Estimates for ideal, clean interfaces

crystal  method  remark  work of separation (WoS) [J m-2]
P4/mmm TiAl(110) on Pnnm CaCl2(100)  ML-r2SCAN+rVV10  this method failed a lab check: work of separation  0.6
SrPd2 (111) [Fd-3m]/Nb5Si3 (101) [I4/mcm]  ML-r2SCAN+rVV10  -  2.6